Surrogate-model predictions

{"compound": "diamond-cubic Ge", "space_group": "Fd-3m", "system": "nearest-neighbour configuration of substitutional S on the Ge site and Ag occupying one Ge site", "method": "ML-predicted HSE06", "complex binding energy for total charge 0 [eV]": 1.83}
{"compound": "wurtzite GaN", "system": "B occupying one Ga site with B at a site normally held by Ga as its nearest neighbour", "method": "estimated HSE06", "binding energy (positive if they attract) (between neutral defects) [eV]": -0.05}
{"compound": "bixbyite In2O3", "system": "nearest-neighbour pair of a single Be atom replacing In and a single Ca atom replacing In", "method": "ML-HSE06", "binding energy (positive if they attract) (between neutral defects) [eV]": 1.34}
{"compound": "2H-WSe2", "system": "Ba on W's site next to C on W's site", "method": "ML-predicted HSE06", "association energy for Ba_W(-1) + C_W(-1) → Ba_W–C_W(-2) [eV]": 1.45}
{"compound": "4H-SiC", "system": "Ge substituting for C and S occupying one C site side by side", "method": "ML-HSE06", "Fermi-level-dependent binding energy at the conduction band's bottom [eV]": -0.09}
{"compound": "tetragonal SrTiO3", "system": "Zr_Sr-Cu_i complex", "method": "ML-predicted HSE06", "binding energy (positive if they attract) (Zr_Sr(0) + Cu_i(+1) → Zr_Sr–Cu_i(+1)) [eV]": 0.4}
{"compound": "quartz (SiO2)", "space_group": "P3221", "system": "complex of N at a site normally held by O and a single O interstitial at nearest-neighbour separation", "method": "estimated HSE06", "binding energy for all-neutral constituents [eV]": 2.02}
{"compound": "C", "space_group": "Fd-3m", "system": "extra H atom between lattice sites and a single Fe interstitial on neighbouring sites", "method": "ML-predicted HSE06", "stabilization energy of the pair in Fe_i(0) + H_i(0) → Fe_i–H_i(0) [eV]": 2.69}